Output of a DFT surrogate (not first-principles results).

compound; symmetry; system; method; DFT (RPBE) adsorption energy for H* [eV]
CsMnIrH6; #14; (100) face; ML-RPBE; 0.60
Gd3BO6; Cmc21; (110) surface; ML-RPBE; 0.93